# Neural-network predictions for materials that may not exist

Task: estimate the ML-HSE06 on a learned potential's paths result for O vacancy hopping in orthorhombic Co1 O5 Sn2 in Cmcm, orthorhombic (ion charge: -2, path: the easiest).
Answer: migration barrier 0.79 eV

Q: What does ML-r²SCAN give for cubic Ir1 Mo1 Nb6 in I-43m, cubic?
A: The plasma frequency is 5.17 eV.

Task: estimate the ML-r²SCAN result for monoclinic Ag2 S3 Si1 Te1 Zn1 in Cm, monoclinic.
Answer: bulk modulus 60 GPa

Task: estimate the ML model of a dielectric-dependent hybrid+SOC result for LaAl0.25In0.75O3/K0.5Ag0.5Ta0.75Sb0.25O3 on SrTiO3(001) (remark: this method failed a lab check).
Answer: electron barrier from the first layer into the second -1.82 eV